Estimated by a model fitted to DFT

With ML-predicted hybrid DFT (HSE06), we obtain for an iron-on-aluminum substitution adjacent to interstitial vanadium in α-Al₂O₃ a complex binding energy (> 0 is attractive) for (Fe_Al–vanadiumᵢ)′′′ from Fe_Al′′ + vanadiumᵢ′ of 1.23 eV. With ML-predicted HSE06, we obtain for the Ni_Cd-V_Cd complex in zinc-blende CdTe a pair binding energy for a Fermi level at mid-gap of 0.07 eV. With ML-estimated HSE06, we obtain for the nearest-neighbour configuration of In occupying one Ga site and the Mn interstitial in wurtzite GaN a binding energy (attraction positive) for In_Ga(0) + Mn_i(0) → In_Ga–Mn_i(0) of 0.09 eV. With ML-HSE06, we obtain for As on Be's site next to In on Be's site in wurtzite BeO a binding energy (attraction positive) for As_Be(+1) + In_Be(+1) → As_Be–In_Be(+2) of -0.67 eV.